Sc15Ag8Rh3Au4 (No. 14)
functional: ML-r²SCAN
rms band velocity at the Fermi level: 3.09 ×10⁵ m/s

W3S2 (No. 155)
functional: ML-r²SCAN
rms band velocity at the Fermi level: 2.66 ×10⁵ m/s

O3Zn5 (No. 139)
functional: ML-r²SCAN
rms band velocity at the Fermi level: 8.3 ×10⁵ m/s

Ir5Ga6 (No. 71)
functional: ML-r²SCAN
rms band velocity at the Fermi level: 6.53 ×10⁵ m/s

Sr6CuGe8Pt7 (No. 71)
functional: ML-r²SCAN
rms band velocity at the Fermi level: 4.98 ×10⁵ m/s

Ni2MnPtO8 (No. 10)
functional: ML-r2SCAN+U
rms band velocity at the Fermi level: 2.15 ×10⁵ m/s

Zr8In (No. 191)
functional: ML-r²SCAN
rms band velocity at the Fermi level: 2.68 ×10⁵ m/s

CeAgPb (No. 194)
functional: ML-r²SCAN
rms band velocity at the Fermi level: 3.57 ×10⁵ m/s

Y3AsS2 (No. 12)
functional: ML-r²SCAN
rms band velocity at the Fermi level: 7.66 ×10⁵ m/s

SrIn2ZnSn (No. 107)
functional: ML-r²SCAN
rms band velocity at the Fermi level: 8.7 ×10⁵ m/s

Co2CuGe3 (P63cm)
functional: ML-r²SCAN
rms band velocity at the Fermi level: 4.18 ×10⁵ m/s

LaRh4Al (No. 65)
functional: ML-r²SCAN
rms band velocity at the Fermi level: 3.98 ×10⁵ m/s

Ir2Pd3Pt3 (Pmmm)
functional: ML-r²SCAN
rms band velocity at the Fermi level: 3.31 ×10⁵ m/s

Mn2ZnN (No. 12)
functional: ML-r²SCAN
rms band velocity at the Fermi level: 3.30 ×10⁵ m/s

U3V3AuN6 (P1)
functional: ML-r²SCAN
rms band velocity at the Fermi level: 1.48 ×10⁵ m/s

V3Mn8Sn (No. 8)
functional: ML-r²SCAN
rms band velocity at the Fermi level: 1.47 ×10⁵ m/s

Zr3Ir2 (No. 164)
functional: ML-r²SCAN
rms band velocity at the Fermi level: 5.20 ×10⁵ m/s

Ca2TlIn (No. 225)
functional: ML-r²SCAN
rms band velocity at the Fermi level: 9.4 ×10⁵ m/s

CuPd3Au9 (No. 12)
functional: ML-r²SCAN
rms band velocity at the Fermi level: 9.4 ×10⁵ m/s

ordered ZnGa0.5Al1.5 (No. 194)
functional: ML-r²SCAN
rms band velocity at the Fermi level: 12.5 ×10⁵ m/s

Sr3In18Sn8Pt10 (No. 123)
functional: ML-r²SCAN
rms band velocity at the Fermi level: 5.91 ×10⁵ m/s

SrP3Ga6 (No. 193)
functional: ML-r²SCAN
rms band velocity at the Fermi level: 6.30 ×10⁵ m/s

Pu4Mo5As6Se2S3 (No. 38)
functional: ML-r²SCAN
rms band velocity at the Fermi level: 1.38 ×10⁵ m/s

MnNb2Fe6Au2 (No. 123)
functional: ML-r²SCAN
rms band velocity at the Fermi level: 2.89 ×10⁵ m/s